Surrogate-model predictions

1. Fd-3m LiGa(100) on Pnma BiF3(010): ML-r2SCAN+rVV10 (remark: this method failed a lab check: work of separation) ideal work of separation (W_sep) 0.99 J m⁻²